Calculated results with some random noise added

formula  space group  case  functional  remark  result
α-Al2O3  -  1NN complex of C substituting for O with Ti at a site normally held by Al  approximate HSE06  C_O–Ti_Al(+5) may not be converged; C_O–Ti_Al(+4) may not be converged  +5/+4 ionization level above the VBM 1.52 eV
monoclinic HfO2  P21/c  Sn substituting for Hf paired with S at a site normally held by O at nearest-neighbour distance  approximate HSE06  a level of S_O–Sn_Hf may be missing  binding energy (Fermi level at the conduction band's bottom) 0.35 eV